Surrogate-model predictions

Formula & Functional & Remark & Ideal work of separation [J/m²] \\
\hline
Cu (110) grown on VRh$_3$ (111) & ML-predicted r2SCAN+rVV10 & - & 3.57 \\
Pmn21 Cu2CdSiSe4(010) on P-3m1 Nd2O3(0001) & ML-predicted r2SCAN+rVV10 & - & 0.71 \\
Cu$_{15}$Si$_4$ (100) grown on Ag$_2$BaGeS$_4$ (001) & ML-predicted r2SCAN+rVV10 & this method failed a lab check: work of separation & 1.13 \\
FeNi$_3$ (110) grown on NbO (100) & ML-predicted r2SCAN+rVV10 & - & 4.3 \\
Ti$_2$O (0001) grown on LaB$_6$ (111) & ML-predicted r2SCAN+rVV10 & - & 4.09 \\
ferroelectric orthorhombic ZrO$_2$ (100) grown on LuN (100) & ML-predicted r2SCAN+rVV10 & - & 1.73 \\
Pnnm FeP2(001) on R-3 CaPtF6(01-12) & ML-predicted r2SCAN+rVV10 & - & 1.15 \\
P-1 Bi4O7(100) on P63/mmc GaSe(0001) & ML-predicted r2SCAN+rVV10 & - & 0.22 \\
cubic TaN (100) grown on KErTe$_2$ (10$\bar{1}$4) & ML-predicted r2SCAN+rVV10 & this method failed a lab check: work of separation & 0.99 \\
YN (100) grown on SnTe (100) & ML-predicted r2SCAN+rVV10 & - & 0.68 \\
LaTe (100) grown on Ni$_2$In$_3$ (01$\bar{1}$1) & ML-predicted r2SCAN+rVV10 & - & 1.25 \\
PtCoO$_2$ (01$\bar{1}$2) grown on LuVO$_4$ (110) & ML-predicted r2SCAN+rVV10 & this method failed a lab check: work of separation & 1.06 \\
Ti$_2$GaC (10$\bar{1}$0) grown on ZrMo$_2$ (110) & ML-predicted r2SCAN+rVV10 & - & 3.41 \\
ScPt$_3$ (111) grown on Ba$_3$P$_2$O$_8$ (0001) & ML-predicted r2SCAN+rVV10 & this method failed a lab check: work of separation & 0.92 \\
Im-3m Ta(100) on Pmn21 Cu2CdGeS4(110) & ML-predicted r2SCAN+rVV10 & this method failed a lab check: work of separation & 3.34 \\
P-3m1 Ti2O(10-10) on Pm-3m SmRh(100) & ML-predicted r2SCAN+rVV10 & - & 4.73 \\